Surrogate-model predictions

* A-type lanthanum sesquioxide, Mg_La-Si_La: estimated HSE06 E_bind (energy released on pairing) for n-type limit, E_F = E_c 0.19 eV
* cubic scandium sesquioxide (Ia-3), La_Sc-Ti_Sc: ML-estimated HSE06 E_bind (energy released on pairing) for E_F = E_v + E_g/2 0.21 eV
* m-zirconium(IV) oxide, Be_Zr-Y_Zr: ML-HSE06 E_bind (energy released on pairing) for (Be_Zr-Y_Zr)⁺ formed from Be_Zr⁺ + Y_Zr⁰ 1.4 eV
* hafnium zirconate (HfZrO4) (Pc), Fe_Zr-Sc_Hf, compositionally ordered alloy: surrogate HSE06 E_bind (energy released on pairing) for (Fe_Zr-Sc_Hf)³⁻ formed from Fe_Zr²⁻ + Sc_Hf⁻ -0.21 eV